ML estimates for real and hypothetical materials.

[ML-r²SCAN] SnBe2GeAs4 [I-4]: max. energy harvesting FoM = 0.15 GPa
[ML-r2SCAN+rVV10 and r2SCAN] BaCdTeS [R3m]: max. energy harvesting FoM = 1.34 GPa
[ML-r2SCAN+rVV10 and r2SCAN] Cu2BaGeSeS3 [P4mm]: max. energy harvesting FoM = 0.58 GPa
[ML-r2SCAN+rVV10 and r2SCAN] PrAgSe2 [P-4m2]: max. energy harvesting FoM = 1.35 GPa
[ML-r2SCAN+rVV10 and r2SCAN] In4HgP4S [R3m]: max. energy harvesting FoM = 0.38 GPa
[ML-r²SCAN] SrZn3ScGaO7 [P63mc]: max. energy harvesting FoM = 12.58 GPa
[ML-r²SCAN] Fe6ZnSr2Si3O18 [Cc]: max. energy harvesting FoM = 2.63 GPa
[ML-r²SCAN] Bi2Ba2Se5 [Ima2]: max. energy harvesting FoM = 1.32 GPa
[ML-r2SCAN+rVV10 and r2SCAN] GaIn2Ag3Se6 [C2]: max. energy harvesting FoM = 1.28 GPa
[ML-r²SCAN] VNa3O3Se [R3c]: max. energy harvesting FoM = 0.11 GPa
[ML-r²SCAN] Rb2Mg2AgPtS2O16 [P1]: max. energy harvesting FoM = 2.13 GPa
[ML-r²SCAN] WZr3O8 [I-42m]: max. energy harvesting FoM = 7.16 GPa